{"formula": "Be1 Te8 Ti4", "sg": "R-3m, No. 166", "xc": "ML-r2SCAN+rVV10", "Debye sound velocity vD [km s⁻¹]": 2.33}
{"formula": "Cu3 In6 La1 Ni5 Sc18", "sg": "P-62m, No. 189", "xc": "ML-DFT (r2SCAN)", "Debye sound velocity vD [km s⁻¹]": 2.97}
{"formula": "Ga1 Mg5 Sn1", "sg": "C2/m, No. 12", "xc": "ML-DFT (r2SCAN)", "Debye sound velocity vD [km s⁻¹]": 2.82}
{"formula": "Ga1 Sb3 Sn1 Zn1", "sg": "Imm2, No. 44", "xc": "ML-DFT (r2SCAN)", "Debye sound velocity vD [km s⁻¹]": 2.48}
{"formula": "O7 Ta1 Te4 Zr14", "sg": "C2/m, No. 12", "xc": "ML-r2SCAN+rVV10", "Debye sound velocity vD [km s⁻¹]": 3.30}
{"formula": "Ag1 Ga12 U4", "sg": "Im-3m, No. 229", "xc": "ML-DFT (r2SCAN)", "Debye sound velocity vD [km s⁻¹]": 2.82}
{"formula": "Al1 Ni1 S3 Zr1", "sg": "P-1, No. 2", "xc": "ML-DFT (r2SCAN)", "Debye sound velocity vD [km s⁻¹]": 3.48}
{"formula": "O8 Ti3 Zr1", "sg": "I-42m, No. 121", "xc": "ML-DFT (r2SCAN)", "Debye sound velocity vD [km s⁻¹]": 3.88}